# Surrogate-model predictions for known or invented materials (not calculations)

trigonal Si₃N₄(101̄0)/rhombohedral RbNdS₂(101̄4) heterostructure, fit 2 | ML-r²SCAN+rVV10 with HSE06 band edges (remark: 4f levels left out) | valence band offset ΔE_v (positive if lower in RbNdS₂): -0.6 eV
Rb2Sn2BiSb in I4122 | ML-r²SCAN and r²SCAN+rVV10 | electronic dielectric constant: 12
melt-quenched amorphous InZnSnOx (In:Zn:Sn = 68:21:11) | ML-r²SCAN+rVV10 (remark: a learned potential made the glass) | Young's modulus: 109 GPa
amorphous In53Al35Pb12 oxide | ML-DFT-r2SCAN (remark: a learned potential made the glass) | DC dielectric constant: 14
cubic K₇NbIn₃As₆P in Fm3̄m | ML-r²SCAN+rVV10 | hole effective mass: 1.2 mₑ
Mg6GeN2Se in Fm-3m | ML-DFT-r2SCAN | bulk modulus: 88 GPa
junction between CdTe₀.₁₂₅S₀.₈₇₅ and ZnS on a (001) AlAs₀.₂₅Sb₀.₇₅ substrate | ML-HSE06 + SOC (remark: this method failed a lab check) | valence band offset ΔE_v (positive if lower in ZnS): -0.1 eV
trigonal Li₄Ca₃Po₂GeS₁₀ in P3 | ML-DFT-r2SCAN | estimated E_g: 1.3 eV
(010)-oriented orthorhombic TiSiTe₄ surface in Cmc2₁ | ML-r²SCAN+rVV10 | E_vac − E_VBM: 4.7 eV
junction between β-Al₁.₂₅In₀.₅Ga₀.₂₅O₃ and β-Ga₁.₂₅Al₀.₇₅O₃ on a (001) β-Ga₂O₃ substrate | an ML model of a dielectric-dependent hybrid + SOC (remark: this method failed a lab check) | conduction band offset ΔE_c (positive if lower in β-Al₁.₂₅In₀.₅Ga₀.₂₅O₃): 0.2 eV
cubic Rb₂O(100)/tetragonal LaCuOSe(102) heterostructure | ML-r²SCAN+rVV10 with HSE06 band edges | valence band offset ΔE_v (positive if lower in LaCuOSe): 1.0 eV
junction between β-Al₀.₂₅In₀.₅Ga₁.₂₅O₃ and β-AlGa₀.₇₅In₀.₂₅O₃ on a (010) β-Al₀.₅Ga₁.₅O₃ substrate | an ML model of a dielectric-dependent hybrid + SOC (remark: this method failed a lab check) | conduction band offset ΔE_c (positive if lower in β-Al₀.₂₅In₀.₅Ga₁.₂₅O₃): 1.0 eV
(101̄0)-oriented rhombohedral Al₆Se₅ surface in R3̄c, from the bulk band edges | ML-DFT-HSE06 | E_vac − E_VBM: 5.2 eV
melt-quenched amorphous Si₀.₅₉Sr₀.₄₁O₁.₅₉ | ML-DFT-r2SCAN (remark: a learned potential made the glass) | estimated band gap including tail states: 4.3 eV
Fm-3m SrTe(100) on Fd-3m MgRh2O4(110) | ML-r²SCAN+rVV10 (remark: this method failed a lab check) | work per unit area to separate the interface into two free surfaces: 1.6 J/m²
Sn3Ru on amorphous Al2O3 | ML-DFT-r2SCAN (remark: a learned potential made the glass) | unrelaxed W_sep: 0.3 J/m²
monoclinic CuSbBO₅ in C2/c | ML-r²SCANh | electronic dielectric constant: 3.9
melt-quenched amorphous S₀.₈₄Si₀.₀₉Sb₀.₀₇ | ML-r²SCAN+D3 (remark: a learned potential made the glass) | per-atom formation energy: -0.1 eV per atom
junction between BaTiO₃ and PbGe₀.₅Hf₀.₅O₃ on a (001) KTaO₃ substrate | an ML model of a dielectric-dependent hybrid + SOC (remark: this method failed a lab check) | valence band offset ΔE_v (positive if lower in PbHf₀.₅Ge₀.₅O₃): -0.5 eV
Tl in Rh at 900 K | ML-DFT-r2SCAN | GB segregation free energy: -0.8 eV
triclinic S₁₆H₁₁OCl in P1 | ML-r²SCAN+rVV10 | hole effective mass: 7 mₑ
monoclinic Zr₂RhAu₆ in C2/m | ML-DFT-r2SCAN | plasma frequency: 3.4 eV
melt-quenched amorphous B₀.₅₄Hf₀.₄₆O₁.₇₃ | ML-DFT-r2SCAN (remark: a learned potential made the glass) | DC dielectric constant: 10
monoclinic Rb₆Mg₃Mn₂FeF₁₈ in P2₁/c | ML-r²SCAN+U | hole effective mass: 47 mₑ